# Predictions of a model fitted to DFT for known or invented materials (not first-principles results)

junction between Zn0.875Mg0.125Se0.625Te0.375 and InAs0.6875P0.3125 grown on InP(001); ML-HSE06 with spin–orbit coupling (remark: this method failed a lab check); ΔEc (second layer relative to the first layer): -0.8 eV
junction between In0.1875Ga0.8125As0.5P0.5 and In0.0625Al0.9375As0.5P0.5 grown on GaAs(001); ML-HSE06 with spin–orbit coupling (remark: this method failed a lab check); ΔEc (second layer relative to the first layer): -0.2 eV
junction between In0.375Ga0.625As0.375Sb0.625 and In0.125Al0.875As0.125Sb0.875 grown on GaSb(001); ML-HSE06 with spin–orbit coupling (remark: this method failed a lab check); ΔEc (second layer relative to the first layer): 0.9 eV
junction between In0.6875Ga0.3125As and In0.625Al0.375P grown on AlP0.875Sb0.125(001); ML-HSE06 with spin–orbit coupling (remark: this method failed a lab check); ΔEc (second layer relative to the first layer): 0.6 eV
junction between AlAs and In0.3125Ga0.6875As0.125P0.875 grown on InAs0.9375Sb0.0625(110); ML-HSE06 with spin–orbit coupling (remark: this method failed a lab check); ΔEc (second layer relative to the first layer): -0.6 eV
junction between Al0.5625Ga0.4375As and AlAs0.125P0.875 grown on Al0.5625Ga0.4375As(110); ML-HSE06 with spin–orbit coupling (remark: this method failed a lab check); ΔEc (second layer relative to the first layer): -0.5 eV
AlAs0.875P0.125/AlAs0.3125P0.625Sb0.0625 on BiP(001); ML-HSE06 with spin–orbit coupling (remark: this method failed a lab check); ΔEc (second layer relative to the first layer): -0.2 eV
MgS0.6875Se0.3125/In0.1875Al0.6875Ga0.125P on Ge(110); ML-HSE06 with spin–orbit coupling (remark: this method failed a lab check); ΔEc (second layer relative to the first layer): -0.3 eV
junction between In0.3125Ga0.6875P and In0.0625Al0.9375As grown on GaAs(001); ML-HSE06 with spin–orbit coupling (remark: this method failed a lab check); ΔEc (second layer relative to the first layer): -0.1 eV
In0.5Ga0.5P/In0.75Al0.25As0.8125P0.1875 on InP(001); ML-HSE06 with spin–orbit coupling (remark: this method failed a lab check); ΔEc (second layer relative to the first layer): -0.2 eV
junction between InAs0.625P0.375 and InAs0.875P0.125 grown on InP(001); ML-HSE06 with spin–orbit coupling (remark: this method failed a lab check); ΔEc (second layer relative to the first layer): -0.1 eV
Hg0.375Cd0.125Mg0.5S/Ge on In0.5625Al0.4375P(001); ML-HSE06 with spin–orbit coupling (remark: this method failed a lab check); ΔEc (second layer relative to the first layer): 0.3 eV
junction between CdS and AlAs0.6875Sb0.3125 grown on GaAs(001); ML-HSE06 with spin–orbit coupling (remark: this method failed a lab check); ΔEc (second layer relative to the first layer): 0.8 eV
junction between Zn0.4375Cd0.5625Se0.625Te0.375 and Zn0.5Mg0.5Se0.625Te0.375 grown on Zn0.25Cd0.75Se(001); ML-HSE06 with spin–orbit coupling (remark: this method failed a lab check); ΔEc (second layer relative to the first layer): 0.6 eV
junction between In0.75Ga0.25P and Hg0.1875Zn0.5625Mg0.25Se grown on Zn0.75Cd0.25Se(001); ML-HSE06 with spin–orbit coupling (remark: this method failed a lab check); ΔEc (second layer relative to the first layer): -0.1 eV
junction between Si0.53125Ge0.46875 and Si0.09375Ge0.875Sn0.03125 grown on Si0.5Ge0.5(001); ML-HSE06 with spin–orbit coupling (remark: this method failed a lab check); ΔEc (second layer relative to the first layer): 0.2 eV
junction between Zn0.25Cd0.75S0.3125Te0.6875 and CdSe0.5Te0.5 grown on CdSe0.6875Te0.3125(001); ML-HSE06 with spin–orbit coupling (remark: this method failed a lab check); ΔEc (second layer relative to the first layer): -0.2 eV
junction between Si0.09375Ge0.90625 and Si0.9375Sn0.0625 grown on Si0.5Ge0.5(001); ML-HSE06 with spin–orbit coupling (remark: this method failed a lab check); ΔEc (second layer relative to the first layer): -0.5 eV
junction between GaAs0.1875P0.75Sb0.0625 and GaAs0.875P0.125 grown on InP(001); ML-HSE06 with spin–orbit coupling (remark: this method failed a lab check); ΔEc (second layer relative to the first layer): -0.1 eV
junction between ZnSe0.1875Te0.8125 and Al0.6875Ga0.3125Sb grown on GaSb(001); ML-HSE06 with spin–orbit coupling (remark: this method failed a lab check); ΔEc (second layer relative to the first layer): 0.2 eV
junction between In0.3125Ga0.6875P and Si0.09375Ge0.90625 grown on GaAs(001); ML-HSE06 with spin–orbit coupling (remark: this method failed a lab check); ΔEc (second layer relative to the first layer): -0.2 eV
In0.6875Al0.0625Ga0.25As/InP on In0.625Al0.375As(001); ML-HSE06 with spin–orbit coupling (remark: this method failed a lab check); ΔEc (second layer relative to the first layer): 0.3 eV
junction between In0.75Al0.1875Ga0.0625As and Al0.5625Ga0.4375Sb grown on GaSb(110); ML-HSE06 with spin–orbit coupling (remark: this method failed a lab check); ΔEc (second layer relative to the first layer): 1.2 eV
junction between Al0.6875Ga0.3125Sb and In0.875Al0.125As grown on InAs(110); ML-HSE06 with spin–orbit coupling (remark: this method failed a lab check); ΔEc (second layer relative to the first layer): -1.2 eV